Learned estimates of DFT results for materials that may not exist:

1. Rb$_3$YSb$_2$Te$_6$ [C2/m]: ML-r2SCAN+rVV10 cohesion energy 3.24 eV atom⁻¹
2. intermetallic NiPdAu$_5$ [P4/mmm]: ML-r2SCAN cohesion energy 3.66 eV atom⁻¹
3. tantalum zirconium germanide (TaZr$_2$Ge) [P4$_2$/n]: ML-r2SCAN cohesion energy 6.32 eV atom⁻¹
4. Tl$_4$In$_3$GaMo$_9$S$_{29}$ [P-1]: ML-r2SCAN+rVV10 cohesion energy 4.30 eV atom⁻¹
5. NaTaH2Cl8 [P-1]: ML-r2SCAN+rVV10 cohesion energy 3.42 eV atom⁻¹
6. Zr3Ti3In2N10 [Pmma]: ML-r2SCAN cohesion energy 5.99 eV atom⁻¹
7. intermetallic Y$_2$CuBi [Amm2]: ML-r2SCAN cohesion energy 4.22 eV atom⁻¹
8. radium nickel hydride (RaNiH$_4$) [Aea2]: ML-r2SCAN cohesion energy 2.88 eV atom⁻¹
9. C$_{20}$H$_{16}$P$_4$O$_4$ [P-1]: ML-r2SCAN+rVV10 cohesion energy 5.14 eV atom⁻¹
10. SrGa2O4 [Aea2]: ML-r2SCAN+rVV10 cohesion energy 5.27 eV atom⁻¹
11. C$_{14}$H$_{15}$ClTa$_4$O [P-1]: ML-r2SCAN+rVV10 cohesion energy 5.47 eV atom⁻¹
12. In$_2$O$_2$N [R-3m]: ML-r2SCAN cohesion energy 4.03 eV atom⁻¹